Estimates, from a fitted model

Columns: ML-estimated volume per atom [Å³]; ML-estimated highest zone-centre phonon frequency [THz]; ML-estimated thermal expansion coefficient α [10⁻⁶/K]; ML-estimated bulk modulus [GPa]; ML-estimated melting temperature [kelvin]
Na$_2$AlBO$_4$ is 11.82 39.2 13.3 71 1471
RbBTe$_2$O$_8$ is 14.31 34.4 12.0 58 1147
NbS$_{2.91}$Te$_{0.09}$ is 20.3 15.7 11.8 43.0 1248
PrTiSi is 21.8 9.68 10.0 71 1865
LaCN$_2$F is 13.18 61.5 17.1 97 1485
InNi2Se2 is 18.25 7.59 15.9 63 1095
MnSi$_2$S$_6$ (C2/c) is 22.1 17.9 12.4 26.8 1050
GaPSe$_4$ is 26.3 13.2 12.4 25.0 918
Mg$_8$Al$_5$IN$_{10}$ is 12.63 24.3 7.8 125 2027
Rb$_3$Te$_2$Br$_9$ (P6$_3$/mmc) is 35.6 6.42 38.1 13.8 879
Rb5GeAs3 (Pnma) is 35.1 8.16 30.1 17.8 922
Sc$_3$HfN$_3$ is 13.02 17.2 7.9 179 2687
KY$_3$Al$_2$SiC$_3$ is 18.43 20.5 10.4 88 1767
CsCo$_2$H$_2$C$_3$N$_3$O is 15.77 85.8 17.6 29.6 831
Nd0.95Gd0.05 is 34.0 3.76 13.0 33.1 1222
Ga2CI2 is 27.2 28.0 19.2 26.2 807
CsZnAsH$_2$O$_5$ is 14.59 64.3 19.3 31.0 873
CaHfS$_3$ (calcium hafnium sulfide) is 21.8 11.4 12.0 74 1739
Ti$_5$As$_4$O$_{20}$ is 12.60 29.9 8.1 70 1234
K$_2$CdSi is 34.1 9.07 31.7 18.1 828
K$_2$Cu$_3$Br$_2$F$_6$ is 17.77 14.9 24.9 24.2 819
Na₃Li₄ReS₄O₂ is 16.36 20.5 22.6 37.3 990
Fe₃SmBa₂O₈ is 13.25 20.1 11.5 132 1842
WO$_2$F$_2$ (tungsten dioxydifluoride) is 14.01 32.8 17.0 34.9 818
ScRh5 is 15.10 8.04 8.8 214 2006
KAlMo$_2$O$_8$ (potassium aluminium molybdate) is 15.67 29.7 19.0 32.7 1231
Ce$_{0.06}$Sm$_{0.94}$ is 33.5 3.87 12.1 36.3 1258
Li$_{11}$Cu$_2$H$_3$ is 14.02 24.2 33.9 23.6 592
V$_{10}$H$_6$F$_3$Br$_3$ClO is 12.76 37.7 18.6 59 1205
Yb$_2$Al$_{10}$Ru$_3$ is 16.22 12.0 11.6 126 1635
O$_2$H$_5$N$_9$Te is 11.37 97.8 29.8 14.2 402
CoH8C2O8 is 9.08 115 25.0 28.1 526